Machine-learning estimates, not calculations

We ran estimated HSE06 on the Se_C-C_i pair in 3C-SiC (F-43m) (remark: shallow levels aren't counted) and found that its position of the +3/+2 level above the VBM is 0.27 eV.
When a single Fe interstitial and a single Ti atom replacing In on neighbouring sites in CuAu-I ordered InGaAs2 (P-4m2) (an ordered alloy) is calculated with ML-HSE06, the binding energy (positive if they attract) (Ti_In(+1) + Fe_i(+1) → Ti_In–Fe_i(+2)) is -0.21 eV.
We ran estimated hybrid DFT (HSE06) on Ga on Cd's site next to interstitial vanadium (V, which isn't a vacancy) in zinc-blende CdTe (F-43m) (remark: shallow levels aren't counted) and found that its (+1/0) donor level above the valence band is 1.41 eV.
We ran ML-HSE06 on the Zn_Ga-Cr_i complex in wurtzite GaN (remark: shallow levels aren't counted) and found that its thermodynamic charge transition level (+1/0) from the valence band is 2.28 eV.
We ran estimated r2SCAN on Ni_int [+1] in wurtzite AlN and found that its migration barrier is 0.99 eV.
We ran ML-HSE06 on Ba on Si's site next to interstitial vanadium (V, which isn't a vacancy) in beta-Si3N4 (P63/m) and found that its binding energy (positive if they attract) (Ba_Si(-1) + vanadium_i(+2) → Ba_Si–vanadium_i(+1)) is 2.48 eV.
When interstitial hafnium beside oxygen substituting for hafnium in monoclinic HfO2 (P21/c) is calculated with ML-predicted HSE06 (remark: shallow levels aren't counted), the transition level above valence band (0/-1) is 4.34 eV.
When a nearest-neighbor pair of F on the O site and C replacing an O atom in wurtzite ZnO (P63mc) is calculated with ML-predicted HSE06 (remark: shallow levels aren't counted), the +3/+1 thermodynamic level below the CBM is 2.15 eV.
We ran ML-HSE06 on the Sr_Si-V_Si pair in α-quartz SiO2 and found that its binding energy (positive if they attract) (Sr_Si(-1) + v_Si(0) → Sr_Si–v_Si(-1)) is 4 eV.
We ran ML-HSE06 on Nb at a site normally held by Zr paired with B occupying one Zr site at nearest-neighbour distance in monoclinic ZrO2 and found that its binding energy (positive if they attract) (B_Zr(-1) + Nb_Zr(+1) → B_Zr–Nb_Zr(0)) is 0.49 eV.
We ran estimated HSE06 on the K_Al-Sn_Al complex in alpha-Al2O3 and found that its binding energy (positive if they attract) (between neutral defects) is 5.14 eV.
When the C_O-Na_Sn complex in rutile SnO2 is calculated with ML-HSE06, the association energy for C_O(+4) + Na_Sn(-2) → C_O–Na_Sn(+2) is 6.03 eV.